Learned estimates of DFT results for possibly hypothetical materials:

Formula & Symmetry & Functional & Remark & Result \\
\hline
Ba$_{2}$TeSeO$_{8}$ & P6$_{3}$mc, No. 186 & ML-DFT (r2SCAN) & - & E$_{form}$ (SOC) -1.80 eV/atom \\
CaPt3(CrO4)6 & R3 & ML-DFT (r2SCAN) & - & E$_{coh}$ with spin-orbit coupling 4.72 eV/atom \\
Cu$_{2}$SiO$_{3}$ & Pmmn, No. 59 & ML-r²SCAN+U & - & transverse contraction ratio 0.339 \\
Co5ZnB2 & I4/mcm & ML-DFT (r2SCAN) & - & absorptive part ε$_{2}$ of the complex permittivity for 633 nm light 19.3 \\
Al$_{4}$IrY$_{2}$Ge$_{2}$ & I4/mmm, No. 139 & ML-DFT (r2SCAN) & probably metallic, and in good metals electrons carry most of the heat & minimum lattice thermal conductivity κ$_{min}$ 0.95 W/mK \\
Cu$_{8}$VNb$_{4}$MnCa & Immm, No. 71 & ML-DFT (r2SCAN) & - & absorptive part of the interband relative permittivity at 2 eV 21.5 \\
MoPb$_{3}$N$_{4}$ & Pnma, No. 62 & ML-DFT (r2SCAN) & - & band gap E$_{g}$ neglecting spin-orbit coupling (r2SCAN) 1.50 eV \\
tetragonal PbClF(001) on top of monoclinic ZnSiO$_{3}$(010) & - & ML-r²SCAN+rVV10 & - & interfacial dipole -0.12 eV \\
Ta$_{3}$AlO$_{9}$ & P2$_{1}$/m, No. 11 & ML-DFT (r2SCAN) & - & estimated band gap including spin-orbit coupling 3.62 eV \\
CuLa8O16 & P1 & ML-r²SCAN+U & - & estimated dE_g/d ln V 0.99 eV \\
Mg$_{2}$P$_{2}$IrPt & Imma, No. 74 & ML-DFT (r2SCAN) & - & resistivity–mean free path product along the best axis 18.3 ×10⁻¹⁶ Ω m² \\
Sn$_{2}$FeGeS$_{4}$ & P1, No. 1 & ML-HSE06+D3 & - & mass density 4.93 g/cm³ \\